Within ML-r²SCAN+rVV10, BaGa2Te2S2 [Cccm, no. 66] (T = 300 K) is found to have a median speed (heat carriers) of 1.63 km/s.